In place of calculations or measurements, all entries below give a machine-learned model's estimate of what the named method would yield. Some random noise has been added.

For the binding energy of the complex (energy released on pairing) for neutral defects of a vacant O site complexed with substitutional Au on the Ti site in rutile TiO₂, ML-predicted HSE yields about 4.03 eV.
The table lists the ML-predicted r²SCAN relaxed interfacial work of separation for the Ir(111)/delafossite-structured PtCoO2(01-12) junction incorporating H at an areal density of 4.3 nm^-2 (remark: not checked against measurements) as 1.5 J m-2.
Based on ML-predicted HSE, the capture energy (drop in energy on adding one neutral interstitial to the neutral cluster) for the dopant-decorated vacancy Al2V in silicon-I with the H_i defect attached is estimated at 2.3 eV.
What does ML-predicted HSE give for the binding energy Eb for neutral pair from neutral constituents (energy cost of separating the pair) of Co substituting for Al neighboring H at an interstitial site in 2H-aluminum nitride? 2.41 eV.
When the titanium–strontium complex (Ti_Ge–Sr_Ge) in diamond-cubic Ge (Fd-3m) is treated with ML-predicted HSE, the complex binding energy (> 0 is attractive) for neutral defects is 2.02 eV.
Within ML-predicted HSE, the binding energy (positive if they attract) (between neutral defects) for the (Sr_Si + V_Si) complex in Si comes to 2.9 eV.
With ML-predicted HSE, the association energy (positive if bound) for neutral pair from neutral constituents for In on Ge's site next to Mg on Ge's site in diamond-cubic Ge (Fd-3m) is about 0.53 eV.
Note that the ML-predicted HSE complex binding energy (sum of the two neutral formation energies minus that of the neutral pair) for 1L MoTe2 containing an added Cl atom on top of the layer and a single Ge atom replacing Te as nearest neighbours is about 2.54 eV.
Checked the ML-predicted r²SCAN impurity-modified work of separation for a layer of Au(111) on a substrate of Mo-terminated rhombohedral MoB2-structured MoB2(0001) with B at 0.86 monolayer coverage sandwiched between them (remark: not checked against measurements) and got 2.5 J m-2.
For Ag(001) in contact with ζ-Fe2N-structured V2C(110) across an interface containing 12.4 atoms/nm² of H (remark: this method has passed no lab check, and failed one on pairs that react), ML-predicted r2SCAN+rVV10 gives the relaxed adhesion energy (work per area to split the interface, minimized over which surface keeps the impurity) as about 1.5 J m-2.
Density functional theory with ML-predicted r²SCAN puts the work of adhesion (energy per area to part the interface into relaxed surfaces, leaving the impurity where the energy is lower) for the Ta(110)/Fe2P-structured Pd2Si(10-11) interface after the addition of O at 0.18 monolayer coverage (remark: not checked against measurements) at 2.6 J m-2.
Based on ML-predicted r²SCAN, the interfacial segregation energy for a substitutional Sb atom located at the Si(110)/NbGe2 boundary (remark: an idealized interface) is estimated at -0.6 eV.
According to ML-predicted r²SCAN, the best-site segregation energy (interface minus semiconductor interior) for C on the Si sublattice in the interfacial region of WNi4/Si(110) (remark: an idealized interface) equals -1.16 eV.
Checked the ML-predicted HSE binding energy (energy cost of separating the pair) for neutral defects for the Ptᵢ-Cl_C complex in 3C-silicon carbide and got 2.3 eV.
In the case of the nitrogen–tantalum complex (N_As–Taᵢ) in zincblende AlAs (F4̄3m), the binding energy (positive if they attract) (between neutral defects) from ML-predicted HSE is 0.7 eV.
When RuAl(110) bonded to orthorhombic perovskite-structured YAlO3(100) with 6.6e14 atoms/cm² of Cr in between (remark: this method failed a lab check: a work of adhesion's change between two substrates) is treated with ML-predicted r2SCAN+rVV10, the work of separation after relaxation is 1.6 J m-2.
Modelling V2B3 on Si(001) with Ru at an interstitial site at the interface (remark: an idealized interface) with ML-predicted r²SCAN, one finds that the segregation energy (energy change on moving the dopant from inside the semiconductor to its most stable interface site) is -3.0 eV.
